# Approximate values from a learned model

Fe2InN3 (space group P3m1); ML-r2SCAN+rVV10; shear modulus: 56 GPa
P4mm PbTiO3(100) on R-3m NaRhO2(10-14); ML-r2SCAN+rVV10 with HSE06 band edges; VBO (film relative to the substrate): -0.7 eV
amorphous As₅₈Se₃₁In₁₁; ML-r2SCAN with HSE06's shift (remark: a learned potential made the glass; this method failed a lab check); estimated Tauc optical gap: 1.0 eV
orthorhombic CsHgHoTe₃ (space group Cmcm), substitutional Zr impurity at the Ho site (ZrHo); ML-r2SCAN+rVV10 with HSE06 band edges (remark: further charges may be stable; 4f levels left out); charge-state transition level (+1/0) referenced to the VBM: 1.0 eV
ditantalum nitride (0001) [P-31m] contact on boron subphosphide (10-11) [R-3m]; ML-r2SCAN+rVV10 with HSE06 band edges (remark: this method failed a lab check); electron injection barrier: 1.4 eV
triclinic Al₈Ba₃Ga₅Li₃MgN₁₆ (space group P1); ML-r2SCAN; compression modulus: 134 GPa
amorphous Al₂O₃-ZnO-GeO₂ (molar ratio 26.6:45.6:27.8); ML-r2SCAN+rVV10 (remark: a learned potential made the glass); elastic modulus (E): 106 GPa
monoclinic La₂O₅Si (space group C2/c), substitutional P impurity at the Si site (PSi); ML-DD-RSH-CAM (remark: further charges may be stable); charge-state transition level (+1/0) referenced to the VBM: 6.6 eV